Estimates, from a fitted model

Columns: ML-estimated volume per atom [Å³]; ML-estimated bulk modulus B [GPa]; ML-estimated formation enthalpy [eV atom⁻¹]
CoZn(SON)4, 16.6 25.9 -0.42
HoP13, 20 39.2 -0.29
In3V2I9 [P63/mmc], 36 15.0 -0.58
GaAg(TeO4)2, 12.5 123 -1.24
SiC2H9NO, 9.7 11.1 -0.52
Al4Zn3P6O24, 12.7 85 -2.75
AsGeTe, 27 31.2 -0.13
Te2H2N3SF5, 15.2 15.1 -0.82
MoH6TeO7, 10.7 27.8 -1.19
TlB3Se3S, 19.7 32.5 -0.30
La0.45Bi0.5Mn0.55Fe0.5O3.09, 12.2 127 -2.21
Mo3H16Si3Cl2O12, 10.9 27.7 -1.31
Rb2TeO4, 19.5 32.9 -1.64
Mn8Bi8SI, 25 40.0 -0.17
Pr6InN3O6, 15.9 129 -2.74
MnCS2O8, 12.9 37.6 -1.57
AgBiCO3F2, 12.7 63 -1.53
Lu2MnGe2Co5, 14.2 150 -0.49
Al0.95In0.05Co, 12.0 167 -0.52
Cs6Mo2ClO7F3, 24 23.0 -2.39
Cs9GdMn2Te8, 46 15.4 -1.22
Yb3Si2Ni2, 18.6 91 -0.70
Li2Mg3B2, 15.2 51 -0.11
Li1.97Zr0.03InIr, 15.6 88 -0.34